# Machine-learning estimates for real and hypothetical materials (not first-principles results)

| Crystal | Space group | Functional | Estimated band gap [eV] |
|---|---|---|---|
| Ti<sub>2</sub>Rh<sub>2</sub>Au intermetallic | P4/mbm | ML-r2SCAN | 0.00 |
| BaPt<sub>2</sub>In<sub>5</sub> intermetallic | Immm | ML-r2SCAN | 0.00 |